A fitted model's guesses for materials that may not exist

Compound	Space group	System	Functional	Remark	Result
Al₄Yb₂O (001)	C2/m	-	ML-r²SCAN	-	surface energy per unit area 0.95 J m⁻²
Cs₃K₉Bi₄Te₁₂	C2/c	-	ML-r²SCAN+rVV10	-	electron band mass 1.14 m_e
rhombohedral Sb₂TeSe₂(0001) covered by monoclinic LaTaO₄(001)	-	-	ML-r²SCAN+rVV10 with HSE06 band edges	-	valence band offset of LaTaO₄ with respect to Sb₂TeSe₂ -1.99 eV
cubic AlP(110) covered by β-SiB₃(110)	-	-	ML-r²SCAN+rVV10 with HSE06 band edges	-	valence band offset of SiB₃ with respect to AlP 0.35 eV
CaNi on top of Al₂O₃	-	-	ML-r²SCAN	a learned potential made the glass	work of adhesion Wad for rigid separation 2.16 J m⁻²
In0.1875Ga0.8125P0.1875Sb0.8125/GaAs0.3125Sb0.6875 on In0.425Ga0.575As(001)	-	-	ML-HSE06 with spin–orbit coupling	this method failed a lab check	conduction band offset of GaAs₀.₃₁₂₅Sb₀.₆₈₇₅ with respect to In₀.₁₈₇₅Ga₀.₈₁₂₅P₀.₁₈₇₅Sb₀.₈₁₂₅ -0.08 eV
ordered Cd₀.₈Zn₀.₂Se	R3m	Se-on-Cd antisite (Se_Cd)	ML-r²SCAN+rVV10 with HSE06 band edges	further charges may be stable	acceptor ionization energy (0/-1) 1.49 eV
AuGeSe	Pbcn	-	ML-r²SCAN+rVV10	-	directionally averaged lattice thermal conductivity κl at 300 K for a monoisotopic composition (Peierls–Boltzmann equation, r2SCAN) 3.7 W m⁻¹ K⁻¹